{"formula": "tetragonal TaRu(101)/orthorhombic InS(010) Schottky contact", "xc": "ML-r²SCAN+rVV10 with HSE06 band edges", "remark": "this method failed a lab check", "electron barrier [eV]": 0.69}
{"formula": "Ba₂AlAmO₅", "sg": "P2₁", "xc": "ML-r2SCAN", "estimated band gap [eV]": 0.61}
{"formula": "AlAs₀.₃₁₂₅Sb₀.₆₈₇₅/Al₀.₆₈₇₅Ga₀.₃₁₂₅Sb interface, (001) orientation, at the in-plane lattice constant of GaSb", "xc": "ML-HSE06 + SOC", "remark": "this method failed a lab check", "electron barrier from the first layer into the second [eV]": 0.24}
{"formula": "(021) ScMgPt surface", "sg": "Cmcm", "xc": "ML-r2SCAN", "adsorption energy of CO by r2SCAN [eV]": -1.70}
{"formula": "hafnium tungstate", "sg": "C2/c", "case": "Hf vacancy", "xc": "ML-r²SCAN with HSE06 band edges", "remark": "further charges may be stable", "transition level above valence band (+1/0) [eV]": 1.41}
{"formula": "BaMn₈Nb₇BiAs₇", "sg": "Pmn2₁", "xc": "ML-r2SCAN", "shear modulus [GPa]": 56}
{"formula": "Co(0001) on KBr(110) (rock salt structure)", "xc": "ML-r²SCAN+rVV10", "remark": "this method failed a lab check", "work of separation [J/m²]": 0.52}
{"formula": "Si/Si0.90625Ge0.09375 on GaAs(001)", "xc": "ML-HSE06 + SOC", "remark": "this method failed a lab check", "electron barrier from the first layer into the second [eV]": 0.07}